Machine-learning estimates, not calculations

| Formula | Space group | Case | Method | Remark | Result |
|---|---|---|---|---|---|
| theta-Al2O3 | C2/m | Nb on Al's site next to interstitial Cl | estimated HSE06 | shallow levels aren't counted | ε(+3/+2) above the valence band maximum 1.1 eV |
| polar orthorhombic HfO2 | Pca21 | Y on Hf's site next to a vacancy of Hf | surrogate HSE06 | shallow levels aren't counted | transition level for 0/-1 relative to the VBM 1.1 eV |
| h-BN | P63/mmc | Sr on B's site next to Ti on B's site | surrogate HSE06 | shallow levels aren't counted | location of ε(-1/-2) above the valence band edge 5.2 eV |
| rutile TiO2 | - | substitutional Ca on the Ti site in the first coordination shell of an interstitial Co atom | surrogate HSE06 | shallow levels aren't counted | energy of the +1/0 transition above the valence band top 1.04 eV |